Ti3NbTa2C2 (space group P4/mmm, tetragonal) / ML-DFT (r2SCAN) / interband ε2 (1.25 eV) 28.1
Ti3Pt4Al (space group Pmma, orthorhombic) / ML-DFT (r2SCAN) / interband ε2 (1.25 eV) 35.8
La3Sn4Ge4 (space group P2/m) / ML-DFT (r2SCAN) / interband ε2 (1.25 eV) 36.6
Cr3C2 (space group P-3m1, trigonal) / ML-DFT (r2SCAN) / interband ε2 (1.25 eV) 36.3
ZrZn11In (space group C2/m, monoclinic) / ML-DFT (r2SCAN) / interband ε2 (1.25 eV) 37.1
MgZn2Ru (space group Immm) / ML-DFT (r2SCAN) / interband ε2 (1.25 eV) 17.1
LaBi5 (space group Cmmm) / ML-r2SCAN+rVV10 / interband ε2 (1.25 eV) 44.8
TaV (space group Cmcm, orthorhombic) / ML-DFT (r2SCAN) / interband ε2 (1.25 eV) 40.7